Machine-learning estimates, not calculations

ML-predicted HSE06 run on cubic Sc2O3, complex of F in place of one O atom and substitutional Ge on the Sc sublattice (remark: shallow levels aren't counted) finished: (+2/0) level measured from the valence band maximum = 3.61 eV
estimated HSE06 run on low quartz (SiO2), C on O's site next to Se on O's site (remark: shallow levels aren't counted) finished: ε(+2/+1) referenced to the valence band edge = 2.2 eV
surrogate HSE06 run on MgO (Fm-3m), Se on the O sublattice in the first coordination shell of substitutional La on the Mg site (remark: shallow levels aren't counted) finished: transition level above valence band (+2/+1) = 0.74 eV
estimated HSE06 run on monoclinic ZrO2, Mg_Zr-Y_Zr complex (remark: shallow levels aren't counted) finished: location of ε(0/-1) above the valence band edge = 0.99 eV
ML-HSE06 run on quartz-type GeO2, Si on O's site next to interstitial Cl (remark: shallow levels aren't counted) finished: +1/0 level, VBM-referenced = 3.55 eV
ML-HSE06 run on wurtzite BeO, In on Be's site next to interstitial F (remark: shallow levels aren't counted) finished: 0/-2 thermodynamic level (from VBM) = 7.74 eV
ML-predicted HSE06 run on polar orthorhombic HfO2, Mn interstitial beside a K interstitial (remark: shallow levels aren't counted) finished: +3/+2 level relative to the VBM = 2.59 eV
ML-predicted HSE06 run on BN (F-43m), interstitial C next to a Na atom at an interstitial site (remark: shallow levels aren't counted) finished: thermodynamic charge transition level (+3/+2) from the valence band = 0.06 eV
estimated HSE06 run on wurtzite GaN (P63mc), Mn occupying one Ga site directly beside the Ge-on-Ga substitution (remark: shallow levels aren't counted) finished: E(+2/+1) − E_VBM = 0.41 eV
estimated HSE06 run on ZrSiO4 (I41/amd), complex of the Ti_Si substitutional defect and one K atom in an interstitial position at nearest-neighbour separation (remark: shallow levels aren't counted) finished: ε(0/-1) above the valence band maximum = 5.72 eV
surrogate HSE06 run on zinc-blende SiGe (F-43m), Si vacancy paired with interstitial Na, an ordered alloy (remark: shallow levels aren't counted) finished: E(+1/0) − E_VBM = 0.05 eV
ML-estimated HSE06 run on silicon, C interstitial beside an Ag_Si substitution (remark: shallow levels aren't counted) finished: ε(-1/-2) above the valence band maximum = 1.14 eV
surrogate HSE06 run on rutile SnO2, In_Sn substitution paired with selenium replacing an oxygen atom (remark: shallow levels aren't counted) finished: +3/+1 ionization level above the VBM = 1.06 eV
surrogate HSE06 run on α-Al2O3, La at an Al site paired with Sc on the Al site (remark: shallow levels aren't counted) finished: position of the +2/+1 level above the VBM = 0.34 eV
ML-predicted HSE06 run on diamond-cubic Ge, Li at an interstitial site next to As substituting for Ge (remark: shallow levels aren't counted) finished: transition level above valence band (+2/0) = 0.56 eV
ML-estimated HSE06 run on 4H-SiC (P63mc), F_C-F_C complex (remark: shallow levels aren't counted) finished: thermodynamic +4/+2 level above the valence band = 0.7 eV
ML-HSE06 run on A-type La2O3, V_O-Cu_i pair (remark: shallow levels aren't counted) finished: position of the +4/+3 level above the VBM = 1.5 eV
ML-HSE06 run on 2H-WS2, zirconium replacing a tungsten atom next to a nitrogen interstitial (remark: shallow levels aren't counted) finished: transition level for 0/-1 relative to the VBM = 0.33 eV
ML-estimated HSE06 run on wurtzite AlN (P63mc), nearest-neighbour pair of the Al monovacancy and Sn substituting for Al (remark: shallow levels aren't counted) finished: transition level above valence band (0/-1) = 2.04 eV
estimated HSE06 run on zinc-blende GaP, single Cr interstitial as a nearest neighbour of the F_P substitutional defect (remark: shallow levels aren't counted) finished: energy of the -1/-2 transition above the valence band top = 2.06 eV
estimated HSE06 run on anatase TiO2, Be_Ti-C_Ti pair (remark: shallow levels aren't counted) finished: ε(+2/+1) referenced to the valence band edge = 0.69 eV
ML-HSE06 run on bixbyite In2O3, substitutional Cd on the In site directly beside a single Br atom replacing O (remark: shallow levels aren't counted) finished: +1/0 level relative to the VBM = 0.81 eV
ML-estimated HSE06 run on zinc-blende GaSb, Ni atom at an interstitial site beside Li replacing a Ga atom (remark: shallow levels aren't counted) finished: energy of the -1/-2 transition above the valence band top = 0.24 eV
ML-predicted hybrid DFT (HSE06) run on β-trisilicon tetranitride, interstitial oxygen atom neighboring an interstitial vanadium atom (remark: shallow levels aren't counted) finished: (0/−1) defect level above the top of the valence band = 3.35 eV
ML-predicted HSE06 run on fluorite CaF2, Lu on the Ca site next to a N_F substitution (remark: shallow levels aren't counted) finished: transition level above valence band (+1/0) = 2.94 eV
surrogate HSE06 run on 2H-MoS2 (P63/mmc), As on S's site next to As on S's site (remark: shallow levels aren't counted) finished: 0/-1 level relative to the VBM = 0.77 eV
ML-estimated HSE06 run on HfZrO4 (Pc), substitutional Zr on the O sublattice paired with a F atom at an interstitial site, an ordered alloy (remark: shallow levels aren't counted) finished: transition level above valence band (+3/+1) = 3.31 eV
estimated HSE06 run on zinc-blende ZnS, Ca_Zn-N_S pair (remark: shallow levels aren't counted) finished: transition level above valence band (+1/0) = 0.08 eV
ML-predicted HSE06 run on monoclinic Ga2O3, 1NN complex of the Se_O substitutional defect with Ge on the Ga sublattice (remark: shallow levels aren't counted) finished: ε(+3/+1) referenced to the valence band edge = 0.97 eV
surrogate HSE06 run on cubic Y2O3, vacancy left by a missing O atom adjacent to Co at an interstitial site (remark: shallow levels aren't counted) finished: thermodynamic charge transition level (+1/0) from the valence band = 4.36 eV
ML-estimated HSE06 run on zinc-blende GaAs, nearest-neighbor pair of a Zr atom occupying a Ga site and N on the As site (remark: shallow levels aren't counted) finished: transition level above valence band (+1/0) = 1.2 eV
ML-estimated HSE06 run on InGaZnO4 (P2/m), Cd on Ga's site next to Sr on In's site, an ordered alloy (remark: shallow levels aren't counted) finished: thermodynamic charge transition level (-1/-2) from the valence band = 1.09 eV